Approximate values from a learned model for known or invented materials

Hg·NH3 (Aem2, no. 39), (311) face | an ML model of the study of adsorption in HSE06+D4 (starting from r2SCAN's structures) | hydrogen adsorption energy E_ads at the HSE06-D4 level: 0.39 eV
BaNi5 (P6/mmm), (11-24) surface | ML-r2SCAN | DFT-r2SCAN H2O adsorption energy: -0.74 eV